A fitted model's guesses for known or invented materials (not calculations)

Crystal, Space group, Case, Theory, Remark, Result
Pb(001) on Zr-terminated CaZrO₃(010) (orthorhombic perovskite type), -, -, ML-r2SCAN+rVV10 with HSE06 band edges, -, φBn 2.2 eV
Ca₂Fe₂Ti₄O₁₃, "C2/m, No. 12", -, ML-r2SCAN+U, -, B0 140 GPa
pyrochlore gadolinium zirconate, -, "V_Gd migration, ion charge: 3, path: the easiest", ML-HSE06 on a learned potential's paths, -, migration energy barrier 2.6 eV
non-crystalline As₅₂B₁₈Te₃₀, -, -, ML-r2SCAN meta-GGA, a learned potential made the glass, total dielectric constant (electronic + ionic) 18